Estimated by a model fitted to DFT

## film of monoclinic Pt3Si(11-1) on hexagonal SrPd5(0001)
ML-estimated r²SCAN+rVV10 results
separation work: 3.54 J/m2

## Fd-3m PrPt2(111) on P42/mnm MgF2(101)
ML-estimated r²SCAN+rVV10 results
remark: this method failed a lab check: work of separation
separation work: 1.1 J/m2

## film of monoclinic Hf2Te(001) on perovskite YCrO3(001)
ML-estimated r²SCAN+rVV10 results
remark: this method failed a lab check: work of separation
separation work: 1.56 J/m2

## I4/mmm TaNi2(110) on P-3m1 ZrSe2(0001)
ML-estimated r²SCAN+rVV10 results
remark: this method failed a lab check: work of separation
separation work: 1.33 J/m2

## film of cubic K2Se(110) on rhombohedral NaScO2(10-14)
ML-estimated r²SCAN+rVV10 results
separation work: 0.39 J/m2

## CoAl(110) in contact with LaOCl(001)
ML-estimated r²SCAN+rVV10 results
remark: this method failed a lab check: a work of adhesion's change between two substrates
ideal work of separation (W_sep): 0.42 J/m2

## film of rhombohedral RbSmO2(10-14) on PuBr3-type DyCl3(010)
ML-estimated r²SCAN+rVV10 results
separation work: 0.84 J/m2

## film of bcc Na(100) on tetragonal TiGa3(001)
ML-estimated r²SCAN+rVV10 results
separation work: 1.02 J/m2

## Os(0001) on YOF(0001) (rhombohedral oxyfluoride structure)
ML-estimated r²SCAN+rVV10 results
remark: this method failed a lab check: a work of adhesion's change between two substrates
ideal work of separation (W_sep): 0.65 J/m2

## film of A15 Cr3Si(110) on tetragonal Nb5Ge3(110)
ML-estimated r²SCAN+rVV10 results
separation work: 5.28 J/m2

## Pm-3n W(100) on Fm-3m Ir(100)
ML-estimated r²SCAN+rVV10 results
separation work: 6.61 J/m2

## Al(001) on Pt-ended PtCoO2(0001) (delafossite structure)
ML-estimated r²SCAN+rVV10 results
remark: this method has passed no lab check, and failed one on pairs that react
ideal work of separation (W_sep): 5.99 J/m2

## film of tetragonal TiGa3(001) on fcc Pb(100)
ML-estimated r²SCAN+rVV10 results
separation work: 1.43 J/m2

## Au(001) in contact with WSi2(110)
ML-estimated r²SCAN+rVV10 results
remark: this method has passed no lab check, and failed one on pairs that react
ideal work of separation (W_sep): 2.68 J/m2

## film of L-Mg2NF(001) on rhombohedral TlBiS2(0001)
ML-estimated r²SCAN+rVV10 results
separation work: 0.28 J/m2

## film of rhombohedral RbHoO2(0001) on tetragonal AgInSe2(101)
ML-estimated r²SCAN+rVV10 results
separation work: 0.39 J/m2

## film of tetragonal TaAs(103) on cubic ZnSe(110)
ML-estimated r²SCAN+rVV10 results
remark: this method failed a lab check: work of separation
separation work: 0.41 J/m2

## P-3m1 MgBe2N2(10-11) on I4/mcm KInTe2(110)
ML-estimated r²SCAN+rVV10 results
separation work: 0.38 J/m2

## film of cubic Cs2PtCl6(111) on cubic GaN(111)A
ML-estimated r²SCAN+rVV10 results
separation work: 0.45 J/m2

## film of tetragonal Ni2B(110) on hexagonal Ta2GaC(0001)
ML-estimated r²SCAN+rVV10 results
separation work: 5.27 J/m2

## film of hexagonal V2AlC(10-10) on bcc Cr(110)
ML-estimated r²SCAN+rVV10 results
separation work: 3.47 J/m2

## film of fcc Cu(100) on tetragonal K2PdCl4(201)
ML-estimated r²SCAN+rVV10 results
remark: this method failed a lab check: work of separation
separation work: 0.64 J/m2

## film of tetragonal TaP(103) on rutile IrO2(100)
ML-estimated r²SCAN+rVV10 results
separation work: 2.57 J/m2

## film of fcc Au(110) on chalcopyrite CaGeN2(110)
ML-estimated r²SCAN+rVV10 results
remark: this method failed a lab check: work of separation
separation work: 1.39 J/m2